# Predictions of a model fitted to DFT for real and hypothetical materials

According to ML-r2SCAN, Ta2Fe6Ni2Pd3 [I-43m] (remark: without LO-TO splitting) has a highest phonon wavenumber at q = 0 (without LO–TO splitting) of 312 cm-1.

According to ML-r2SCAN+rVV10, AcAu₂(30-31) surface [P6/mmm] has a work function φ of 3.22 eV.

According to ML-r2SCAN on a learned potential's paths, Be diffusing interstitially in Be₃La [P6₃/mmc] (path: the easiest) has an activation energy for migration of 0.37 eV.

According to ML-r2SCAN and r2SCAN+rVV10, Be3Cd2Se5 [I-4m2] has an electronic part of the relative permittivity (ε_el) of 6.01.

At the ML-r2SCAN level, the (100) surface of B3Pd5 [Cmmm] shows a work function φ of 4.79 eV.

According to ML-r2SCAN+rVV10 with HSE06 band edges, Pm-3m HfIr3(100) on Cmcm InI(010) (remark: this method failed a lab check) has a Schottky barrier height for electrons of 0.67 eV.

At the ML-r2SCAN with HSE06's shift level, amorphous Si72P11Al11Y6 oxide (remark: a learned potential made the glass; this method failed a lab check) shows a predicted optical band gap E_g from the Tauc plot of 6.99 eV.

According to ML-r2SCAN+rVV10, an Au (100)/Hf₅Al₃N (10-10) junction, coincidence cell 3 (remark: this method failed a lab check) has an ideal work of separation of 3.67 J m⁻².

According to ML-r2SCAN+rVV10 with HSE06 band edges, Co (0001)/M′-fergusonite-type YTaO₄ (−111) has a Schottky barrier height for electrons of 1.86 eV.

At the ML-r2SCAN on a learned potential's paths level, Sn vacancy (V_Sn) diffusion in IrSn₆Sr₂ [Amm2] (path: the easiest) shows an activation energy for migration of 0.61 eV.

According to ML-r2SCAN, Cs₂GeIn₂Si₂V₃ [P4mm] has a predicted energy gap of 0.00 eV.

At the ML-r2SCAN level, Cs3Pa2O5Br2 [I4/mmm] shows a predicted energy gap of 0.00 eV.

At the ML-r2SCAN+rVV10 level, RbS₂Tm [R-3m] shows a m_e* of 0.51 m_e.

According to ML-r2SCAN, LaScAs2 [P63mc] has a predicted energy gap of 0.00 eV.

According to ML-r2SCAN, BaF₇GaZn(21-1) surface [P2₁/c] has an E_surf of 0.52 J m⁻².

At the ML-r2SCAN level, BBeLiS₄Zn [Pc] shows an electronic part of the relative permittivity at the r²SCAN level of 5.04.

According to ML-HSE06, the point defect Cl_S in CdS [F-43m] (remark: further charges may be stable) has an acceptor level (0/-) above E_v of 2.44 eV.

At the ML-r2SCAN level, CrRuV₂(100) surface [P4/mmm] shows a work function φ of 3.73 eV.

At the ML-r2SCAN+rVV10 level, C₆H₂Cl₄InP₂S₄ [Cmcm] shows a formation energy from the elements of -0.24 eV per atom.

According to ML-r2SCAN+rVV10, Cl₉In₇ [Pa-3] has an effective mass of holes of 1.67 m_e.

At the ML-HSE06 level, the point defect La_Ba in Ba₂Bi₂Ca [Cmc2₁] (remark: further charges may be stable) shows a donor level (+/0) above E_v of 1.39 eV.

At the ML-r2SCAN+rVV10 with HSE06 band edges level, the point defect F_Se in Se₂W [P6₃/mmc] (growth conditions giving the lowest defect formation energy) (remark: further charges may be stable) shows a defect formation energy at mid-gap of 1.92 eV.

At the ML-DD-RSH-CAM level, the point defect V_Sb in AsSbTe₃ [P31c] (remark: further charges may be stable) shows a donor level (+/0) above E_v of 0.04 eV.

According to ML-r2SCAN+rVV10, Al(111) on SiO2(0001) (quartz structure) (remark: this method failed a lab check) has an ideal work of separation of 0.22 J m⁻².